{"formula": "Br₆InLiRb₂", "sg": "Fm-3m", "xc": "ML-r2SCAN+rVV10", "electron band mass [m_e]": 0.37}
{"formula": "ML PdS₂ on an Ir(111) electrode", "xc": "ML-r2SCAN+rVV10", "rigid work of separation [J m⁻²]": 1.95}
{"formula": "La₁₂O₂₄Sn₂VY", "sg": "R-3", "xc": "ML-r2SCAN", "incompressibility [GPa]": 104}
{"formula": "I41/a CaZnF4(112) on Fm-3m PbSe(111)", "xc": "ML-r2SCAN+rVV10 with HSE06 band edges", "barrier height for holes going from CaZnF₄ to PbSe [eV]": -5.96}
{"formula": "melilite-type Ba₂Ge₂MgO₇", "case": "F_O, growth conditions most conducive to defect formation", "xc": "ML-r2SCAN with HSE06 band edges", "remark": "further charges may be stable", "formation energy with the Fermi level at midgap [eV]": 0.59}
{"formula": "LaYS2", "sg": "R-3m", "xc": "ML-rev-vdW-DF2", "predicted energy band gap [eV]": 0.00}
{"formula": "Ba2Nb2SO10", "sg": "Pbca", "case": "Ba migration by the interstitial mechanism, charge: 2, path: the easiest", "xc": "ML-r2SCAN on a learned potential's paths", "migration barrier [eV]": 1.20}
{"formula": "AgBiSe2", "sg": "P3121", "case": "(01-12) surface", "xc": "an ML model of the study of adsorption in HSE06 (starting from r2SCAN+rVV10's structures)", "E_ads(S) from HSE06 [eV]": 0.65}
{"formula": "Pt2AgAu3", "sg": "Cmcm", "case": "(130) surface", "xc": "ML-r2SCAN+rVV10", "E_vac − E_F [eV]": 5.28}
{"formula": "interface between Ta₀.₆Pr₀.₄O₂.₁ and ML WSe₂", "xc": "ML-r2SCAN with hybrid band edges", "remark": "a learned potential made the glass; this method failed a lab check; 4f levels left out", "electron tunneling barrier [eV]": 1.46}
{"formula": "a-Hf₀.₃₉Al₀.₃₃Si₀.₂₈O₁.₈₃₅", "xc": "ML-r2SCAN+rVV10", "remark": "a learned potential made the glass", "ΔE_form [eV per atom]": -3.33}
{"formula": "InP/AlAs₀.₃₁₂₅Sb₀.₆₈₇₅ heterostructure, pseudomorphic on GaSb(001)", "xc": "ML-HSE06 with spin–orbit coupling", "remark": "this method failed a lab check", "barrier height for electrons going from InP to AlAs₀.₃₁₂₅Sb₀.₆₈₇₅ [eV]": 0.74}
{"formula": "Mg₂SnTe₄", "sg": "P-42m", "xc": "ML-r2SCAN+rVV10", "shear modulus G [GPa]": 11.8}
{"formula": "Sr4O(SeO3)Se2", "sg": "Pm", "case": "F on O's site, in the growth that favours it most", "xc": "ML-r2SCAN with HSE06 band edges", "remark": "further charges may be stable", "formation energy with the Fermi level at midgap [eV]": 0.82}
{"formula": "Pa-3 MgTe2(110) on P-3m1 SrMg2As2(10-11)", "xc": "ML-r2SCAN+rVV10 with HSE06 band edges", "barrier height for holes going from MgTe₂ to SrMg₂As₂ [eV]": -0.47}
{"formula": "Bi₂MgO₆(110)/BaSnO₃(100) interface, coincidence cell 2", "xc": "ML-r2SCAN+rVV10 with HSE06 band edges", "barrier height for holes going from Bi₂MgO₆ to BaSnO₃ [eV]": -0.46}
{"formula": "BaMoO₄", "sg": "I4₁/a", "xc": "ML-HSE06", "optical permittivity ε_opt": 3.26}
{"formula": "BiLi₄O₆Rh", "sg": "P2₁2₁2₁", "xc": "ML-r2SCAN", "predicted energy band gap [eV]": 1.14}
{"formula": "a-Zr₀.₅₈W₀.₄₂O₂.₄₂", "xc": "ML-r2SCAN with HSE06's shift", "remark": "a learned potential made the glass; this method failed a lab check", "predicted E_g (Tauc) [eV]": 4.19}
{"formula": "Co₈₀Fe₇P₁₃ metallic glass", "xc": "ML-r2SCAN", "remark": "a learned potential made the glass", "density ρ [g/cc]": 8.32}
{"formula": "ordered K₀.₅Rb₀.₅Mg₂ReN₄(012) surface", "sg": "P1", "case": "from the bulk band edges", "xc": "ML-r2SCAN", "valence band maximum below the vacuum level [eV]": 3.96}
{"formula": "BaMg4In3Ni", "sg": "P312", "case": "(10-11) surface", "xc": "ML-r2SCAN+rVV10", "E_vac − E_F [eV]": 3.21}
{"formula": "Cs2Ce2PaSe6", "sg": "C2/m", "xc": "ML-r2SCAN+rVV10", "predicted energy band gap [eV]": 0.56}
{"formula": "AgF₆KSi", "sg": "P312", "xc": "ML-r2SCAN", "predicted energy band gap [eV]": 3.81}
{"formula": "TaB₂(0001) on NaO(10-10)", "xc": "ML-r2SCAN+rVV10 with HSE06 band edges", "remark": "this method failed a lab check", "n-type barrier height [eV]": 1.50}
{"formula": "ZnS(001)/NiZn interface", "xc": "ML-r2SCAN with HSE06 band edges", "remark": "this method failed a lab check", "n-type barrier height [eV]": 1.34}
{"formula": "a-Al₂₃In₅₃S₁₇Se₇", "xc": "ML-r2SCAN+rVV10", "remark": "a learned potential made the glass", "Young's modulus E [GPa]": 50.1}
{"formula": "C₂Hf₃In MAX phase", "xc": "ML-r2SCAN", "electron-phonon resistivity at 300 K [micro-ohm cm]": 16.2}
{"formula": "CaDyCuTe3", "sg": "Cmcm", "xc": "ML-r2SCAN+rVV10", "electron band mass [m_e]": 0.53}
{"formula": "Ga₄O₇Sn", "sg": "Pmn2₁", "case": "Al_Sn", "xc": "ML-r2SCAN with HSE06 band edges", "remark": "further charges may be stable", "(0/-1) charge transition level above the VBM [eV]": 3.44}
{"formula": "Cr₂Mg₆O₂₉V₉Y", "sg": "P1", "xc": "ML-r2SCAN+U and HSE06", "optical permittivity ε_opt": 4.40}
{"formula": "monolayer BiOI on IrO2(110)", "xc": "ML-r2SCAN+rVV10", "rigid work of separation [J m⁻²]": 0.72}